1. Ni3Si(111) on Ru(10-10): ML-r²SCAN+rVV10 (remark: this method failed a lab check) work of separation (WoS) 4.87 J/m²
2. Pm-3m LaPd3(100) on P4/nmm NdOCl(001): ML-r²SCAN+rVV10 (remark: this method failed a lab check) work of separation (WoS) 0.83 J/m²
3. YF3(010) on MgGeAs2(001): ML-r²SCAN+rVV10 (remark: this method failed a lab check) work of separation (WoS) 0.51 J/m²
4. Immm Nb3B4(101) on P-4m2 InGaSb2(001) [zincblende (100)]: ML-r²SCAN+rVV10 (remark: this method failed a lab check) work of separation (WoS) 2.38 J/m²
5. YH2(111) on MgSe(100): ML-r²SCAN+rVV10 (remark: this method failed a lab check) work of separation (WoS) 0.74 J/m²
6. ScNbO4(110) on La4Ti3O12(10-14): ML-r²SCAN+rVV10 (remark: this method failed a lab check) work of separation (WoS) 1.75 J/m²
7. P-3m1 CaCd2Sb2(0001) on P63/mmc LaSeF(10-10): ML-r²SCAN+rVV10 (remark: this method failed a lab check) work of separation (WoS) 0.49 J/m²
8. TiIr3(111) on Au(111), fit 2: ML-r²SCAN+rVV10 (remark: this method failed a lab check) work of separation (WoS) 3.46 J/m²
9. SiTe2(0001) on MgO2H2(0001): ML-r²SCAN+rVV10 (remark: this method failed a lab check) work of separation (WoS) 0.25 J/m²
10. I41/amd YSi2(001) on R-3m NaScO2(0001): ML-r²SCAN+rVV10 (remark: this method failed a lab check) work of separation (WoS) 0.42 J/m²
11. TaB2(10-11) on Rb3AuO(110): ML-r²SCAN+rVV10 (remark: this method failed a lab check) work of separation (WoS) 0.52 J/m²
12. Nb3B2(111) on Cu(111): ML-r²SCAN+rVV10 (remark: this method failed a lab check) work of separation (WoS) 3.77 J/m²
13. P4/nmm LaCuOS(001) on P4mm BaTiO3(100): ML-r²SCAN+rVV10 (remark: this method failed a lab check) work of separation (WoS) 1.48 J/m²
14. AlN(11-20) on TlF(100): ML-r²SCAN+rVV10 (remark: this method failed a lab check) work of separation (WoS) 0.52 J/m²
15. I-42d SiO2(001) on C2/m In2Ge2O7(010): ML-r²SCAN+rVV10 (remark: this method failed a lab check) work of separation (WoS) 2.19 J/m²
16. R-3m Sb(0001) on P42/n Ag4SiO4(111): ML-r²SCAN+rVV10 (remark: this method failed a lab check) work of separation (WoS) 0.95 J/m²